Output of a DFT surrogate for known or invented materials:

1. Pnma Sb2S3(101) on Pnma Ca2Ge(001): ML-r²SCAN+rVV10 with HSE06 band edges ΔE_v (film relative to the substrate) -1.31 eV
2. Lu₃TaO₇ in Pnma: ML-r²SCAN (remark: without LO-TO splitting) ω_max(Γ) 878 cm-1
3. Nb2Te in P21/m, (001) surface: ML-r²SCAN+rVV10 WF 3.91 eV
4. La₈Cu₃O₁₆ in P1̄: ML-r²SCAN (remark: without LO-TO splitting) ω_max(Γ) 612 cm-1
5. Ta₄O₃ in I4/mmm, (101) facet: ML-DFT-LDA surface energy σ 2.31 J/m²
6. CoGa3 on InAlAs2(110): ML-r²SCAN γ_int 0.86 J/m²
7. cubic YMg (110) deposited on rhombohedral KPrO₂ (0001): ML-r²SCAN+rVV10 with HSE06 band edges (remark: this method failed a lab check; 4f levels left out) n-type Schottky barrier height 4.34 eV
8. Hf₂Pt₃P₃ in Pnma, (001) facet: ML-GGA-PBEsol WF 4.88 eV
9. β-Al₀.₇₅Ga₁.₂₅O₃/β-Al₁.₅In₀.₅O₃ heterostructure, coherently strained to (001)-oriented β-Al₁.₅In₀.₂₅Ga₀.₂₅O₃: an ML model of a dielectric-dependent hybrid+SOC (remark: this method failed a lab check) ΔE_v (first layer relative to the second layer) 0.12 eV
10. C₁₇H₁₀F₅FeNO in P2₁: ML-r²SCAN+rVV10 m_e* 7.5 m_0
11. Zr₃GeSi₂O₁₂ in P1: ML-r²SCAN rigidity modulus 93 GPa
12. Cu₃NbTe₄ in P4̄3m, Mg replacing Cu (MgCu): ML-HSE (remark: further charges may be stable) (+/0) donor level above the valence band 1.03 eV
13. Hf (0001)/VC (110) interface: ML-r²SCAN+rVV10 (remark: this method failed a lab check) work of separation 5.55 J/m²
14. Zn2SbBr in Pnma: ML-HSE electronic dielectric constant 7.27
15. ordered ZrTe₀.₅S₁.₅ in C2/m, S-on-Te antisite (STe): ML-r²SCAN with HSE06 band edges (remark: further charges may be stable) (0/-) acceptor level above the valence band 0.93 eV
16. Mn₁₀In₆Rh₅Se₃ in Pmmn: ML-r²SCAN formation energy per atom -0.41 eV/atom
17. KSi₂P₃ in C2/c, Ga replacing Si (GaSi): an ML model of the study of a defect (r²SCAN, against HSE06's band edges) (remark: further charges may be stable) formation energy of the defect with the Fermi level at mid-gap, under growth conditions that favour it 0.55 eV
18. cubic Mo₃Ga (100) on top of rhombohedral LaCuO₃ (011̄2): ML-r²SCAN+rVV10 (remark: this method failed a lab check) work of separation 5.66 J/m²
19. Ba (110)/LiTaO₃ (112̄0) interface: ML-r²SCAN+rVV10 (remark: this method failed a lab check) work of separation 1.40 J/m²
20. BaZrN₂ in P4/nmm, Ho replacing Ba (HoBa), Δμ at the growth limit of lowest defect ΔH_f: ML-r²SCAN with HSE06 band edges (remark: further charges may be stable) formation energy (E_F = E_g/2) 0.60 eV
21. La₂Sc₂Ga₂O in I4/mmm: ML-r²SCAN estimated E_g 0.00 eV
22. monolayer WSi2N4 on Ru(0001): ML-r²SCAN+rVV10 with HSE06 band edges (remark: this method failed a lab check) n-type Schottky barrier height 0.99 eV
23. a-Ga₀.₁₂Ge₀.₃₅Te₀.₅₃: ML-r²SCAN+D3 (remark: a learned potential made the glass) estimated band gap excluding tail states 1.04 eV
24. crystalline WAlC₂ gate electrode on HfO₂, interfacial oxygen 2 nm⁻²: ML-r²SCAN (remark: a learned potential made the glass; this method failed a lab check) metal gate effective work function 4.02 eV